Surrogate-model predictions

estimated hybrid DFT (HSE06) gives the Cu_i–Li_i pair in wurtzite gallium nitride (#186) a binding energy Eb for neutral pair from neutral constituents (energy cost of separating the pair) of 1.09 eV.
ML-hybrid DFT (HSE06) predicts that Be on Hf's site next to Sr on Hf's site in monoclinic HfO2 (P21/c) has a binding energy Eb for Be_Hf^{-2} + Sr_Hf^{-2} ⇌ (Be_Hf-Sr_Hf)^{-4} (energy cost of separating the pair) of -0.15 eV.
surrogate hybrid DFT (HSE06) gives N on the Si site adjacent to a vanadium interstitial defect in β-silicon nitride (#176) a binding energy Eb for N_Si^{-3} + vanadium_i^{0} ⇌ (N_Si-vanadium_i)^{-3} (energy cost of separating the pair) of 4.84 eV.
estimated hybrid DFT (HSE06) predicts that Al on Zr's site next to Si on Zr's site in HfZrO4 (Pc) (an ordered alloy) has a binding energy Eb for Al_Zr^{0} + Si_Zr^{0} ⇌ (Al_Zr-Si_Zr)^{0} (energy cost of separating the pair) of 0.71 eV.
ML-predicted hybrid DFT (HSE06) predicts that a vacancy of Si next to interstitial Co in 4H-SiC (P63mc) has a binding energy Eb for Fermi energy at mid-gap (energy cost of separating the pair) of 3.42 eV.
ML-estimated hybrid DFT (HSE06) predicts that In on Si's site next to interstitial Mn in diamond cubic Si (Fd-3m) has a binding energy Eb for neutral pair from neutral constituents (energy cost of separating the pair) of 1.54 eV.
ML-estimated hybrid DFT (HSE06) predicts that Cd on Si's site next to interstitial Be in alpha-quartz SiO2 (P3221) has a binding energy Eb for neutral pair from neutral constituents (energy cost of separating the pair) of 9.2 eV.
ML-hybrid DFT (HSE06) gives the Sn_Al–Zr_Al pair in α-alumina (#167) a binding energy Eb for neutral pair from neutral constituents (energy cost of separating the pair) of 2.07 eV.